Within ML-r²SCAN+rVV10, cubic Ba<sub>3</sub>SnO (110) covered by hexagonal Cr<sub>2</sub>AlC (0001) (remark: this method failed a lab check) is found to have a work of separation (WoS) of 1.18 J m-2. Fm-3m Au(111) on R-3 ZnSnF6(01-12) was studied in ML-r²SCAN+rVV10 (remark: this method failed a lab check), where its work of separation (WoS) equals 0.28 J m-2. Within ML-r²SCAN+rVV10, P-4m2 InGaP2(100) [zincblende (110)] on Fm-3m ZrO2(111) (remark: this method failed a lab check) is found to have a work of separation (WoS) of 0.63 J m-2. tetragonal Ba<sub>3</sub>TiS<sub>5</sub> (001) covered by tetragonal Hf<sub>3</sub>Te<sub>2</sub> (001) was studied in ML-r²SCAN+rVV10 (remark: this method failed a lab check), where its work of separation (WoS) equals 0.36 J m-2. Fm-3m SnTe(110) on P63/mcm Ti5Si3(10-11) was studied in ML-r²SCAN+rVV10 (remark: this method failed a lab check), where its work of separation (WoS) equals 2.17 J m-2. Within ML-r²SCAN+rVV10, Aea2 Si2CN4(100) on Pnma BaCO3(100) (remark: this method failed a lab check) is found to have a work of separation (WoS) of 1.20 J m-2. tetragonal AlInP<sub>2</sub> (112) [zincblende (110)] covered by C-type Pr<sub>2</sub>O<sub>3</sub> (110), lattice match 4 was studied in ML-r²SCAN+rVV10 (remark: this method failed a lab check), where its work of separation (WoS) equals 1.67 J m-2. Within ML-r²SCAN+rVV10, hexagonal Mg<sub>3</sub>BN<sub>3</sub> (10-12) covered by tetragonal ZrAl<sub>3</sub> (001) (remark: this method failed a lab check) is found to have a work of separation (WoS) of 1.97 J m-2. Within ML-r²SCAN+rVV10, I4/mcm Hf2Si(101) on P42/n Nb3Si(100) (remark: this method failed a lab check) is found to have a work of separation (WoS) of 4.18 J m-2. tetragonal ZrO<sub>2</sub> (100) covered by cubic PbS (110) was studied in ML-r²SCAN+rVV10 (remark: this method failed a lab check), where its work of separation (WoS) equals 0.88 J m-2. Within ML-r²SCAN+rVV10, I4/mmm Ba4Sb2O(001) on P-4m2 Si3Ge(112) [diamond structure (110)] (remark: this method failed a lab check) is found to have a work of separation (WoS) of 0.96 J m-2. tetragonal BaSe<sub>3</sub> (100) covered by cubic PbTe (111) was studied in ML-r²SCAN+rVV10 (remark: this method failed a lab check), where its work of separation (WoS) equals 0.38 J m-2.